Estimates from a network trained on simulations (not first-principles results).

In0.4375Ga0.5625P/Al0.875Ga0.125Sb on GaAs(110) by ML-HSE06 + spin-orbit coupling (remark: this method failed a lab check) -> conduction band discontinuity ΔE$_{c}$ (positive if higher in the second layer) -0.33 eV